# Properties predicted by machine learning for known or invented materials (not first-principles results)

crystal, theory, remark, ideal work of separation [J/m²]
cubic ScPt(110) deposited on tetragonal SrO2(001), ML-r²SCAN+rVV10, this method failed a lab check, 5.6
trigonal ZrTe2(0001) deposited on orthorhombic Nb3B4(001), ML-r²SCAN+rVV10, this method failed a lab check, 1.8
MAX-phase V2GaC(0001) deposited on MnIn(110) (P4/mmm), ML-r²SCAN+rVV10, this method failed a lab check, 3.7
"scheelite-type HfGeO4(001) deposited on orthorhombic antiperovskite Sr3SiO(010), fit 2", ML-r²SCAN+rVV10, this method failed a lab check, 1.3
cubic BP(100) deposited on palmierite-type Ba3V2O8(01-12), ML-r²SCAN+rVV10, this method failed a lab check, 1.2
P6/mmm ThNi2(10-11) on R-3 CaPtF6(01-12), ML-r²SCAN+rVV10, this method failed a lab check, 4.8
hexagonal MoTe2(0001) deposited on rhombohedral MnTiO3(0001), ML-r²SCAN+rVV10, this method failed a lab check, 0.5
"P3121 AlAsO4(10-12) on F-43m BeS(100), fit 2", ML-r²SCAN+rVV10, this method failed a lab check, 2.0
"tetragonal AgAlS2(103) deposited on tetragonal CuGaS2(103), fit 2", ML-r²SCAN+rVV10, this method failed a lab check, 1.9
bcc Mo(111) deposited on tetragonal ZnGa2S4(100), ML-r²SCAN+rVV10, this method failed a lab check, 2.3
monoclinic Ta2Se3(10-1) deposited on hexagonal MoSe2(0001), ML-r²SCAN+rVV10, this method failed a lab check, 0.3
tetragonal AgLaOS(001) deposited on cubic CuI(110), ML-r²SCAN+rVV10, this method failed a lab check, 0.7
P63/mmc C(0001) on F-43m GaAs(110), ML-r²SCAN+rVV10, this method failed a lab check, 0.2
monoclinic NbSb2(001) deposited on cubic ZnS(110), ML-r²SCAN+rVV10, this method failed a lab check, 1.4
"P-3m1 Hf2N2S(01-11) on R-3 CaSnO3(10-14), fit 2", ML-r²SCAN+rVV10, this method failed a lab check, 1.7
cubic Mo3Ga(110) deposited on hcp Er(0001), ML-r²SCAN+rVV10, this method failed a lab check, 3.8